Estimates from a network trained on simulations for possibly hypothetical materials

We ran ML-r2SCAN+rVV10 on MgIn2Te2S2 in R-3m, No. 166 (T/K = 300) and found that its volumetric heat capacity at constant volume is 1.36 MJ/(m³ K).
We ran ML-r2SCAN+rVV10 with HSE06 band edges on S on the Al site (S_Al) in TlAlS2 in I4/mcm, No. 140 (Δμ at the growth limit of lowest defect ΔHf) (remark: further charges may be stable) and found that its charge-state +2 formation energy (EF at the VB maximum) is 1.87 eV.
When Fr3Bi2I6Br3 in P-3m1 is calculated with ML-r2SCAN+rVV10, the net magnetic moment μ is 0.000 μ_B/atom.
We ran ML-DFT (r2SCAN) on BaMg2Pb2 in P4/nmm, No. 129 and found that its R at λ = 633 nm is 46.1 %.
We ran ML-DFT (r2SCAN) on Cs3TlF6 in I4/mmm and found that its electron effective mass me* along the c direction is 0.90 m_e.
When Sc3Ag3SiSe8 in R-3m, No. 166 is calculated with ML-r2SCAN+rVV10, the formation energy per atom including spin-orbit coupling is -1.06 eV per atom.
We ran ML-r2SCAN+rVV10 on BaYGe2 in C2/m, No. 12 and found that its N(EF) is 0.385 per eV per atom.
We ran ML-r2SCAN+rVV10 on ZnPd(InO3)2 in P21/c, No. 14 and found that its ρ is 7.43 g/cm³.